Values estimated by a neural network for possibly hypothetical materials (not simulated directly).

We ran ML-HSE on MnRhZrO5 [P-1] and found that its predicted E_gap is 1.6 eV. When CuPd3P2Se2 [P-4m2, tetragonal] is calculated with ML-HSE, the predicted E_gap is 0.0 eV. We ran ML-HSE06 with spin-orbit coupling on As3Sb [R3m, rhombohedral] and found that its predicted E_gap is 0.0 eV. When Ba2Si(InF4)2F6 [P1, triclinic] is calculated with ML-DD-RSH-CAM with spin-orbit coupling, the predicted E_gap is 10.6 eV.